## BaAu2GeTe4 (I222)
ML-r²SCAN+rVV10 results
predicted energy band gap: 0.00 eV

## Nb2VRh5 (R-3m)
ML-r2SCAN meta-GGA results
predicted energy band gap: 0.00 eV

## LaHf₂ScC₃ (No. 187)
ML-r²SCAN+rVV10 results
predicted energy band gap: 0.00 eV

## Ba₆N₃Se (No. 11)
ML-r2SCAN meta-GGA results
predicted energy band gap: 0.00 eV

## BaCaLaAl (No. 44)
ML-r2SCAN meta-GGA results
predicted energy band gap: 0.00 eV

## Ni3Na2Pb2 (Immm)
ML-r2SCAN meta-GGA results
predicted energy band gap: 0.00 eV

## RbCaTaS4 (P21/m)
ML-r²SCAN+rVV10 results
predicted energy band gap: 2.79 eV

## Rb₂VGe₄O₇F₉ (No. 8)
ML-r2SCAN meta-GGA results
predicted energy band gap: 2.60 eV

## BaSr₆InCuGe₄ (No. 8)
ML-r2SCAN meta-GGA results
predicted energy band gap: 0.00 eV

## KRb₃Al₄Se₆ (No. 12)
ML-r²SCAN+rVV10 results
predicted energy band gap: 2.09 eV

## Eu₂Fe₄Sb₄As₇ (No. 220)
ML-r2SCAN meta-GGA results
predicted energy band gap: 0.00 eV

## Fe₂Zr₂O₂P₂I₃F (No. 164)
ML-r²SCAN+rVV10 results
predicted energy band gap: 0.00 eV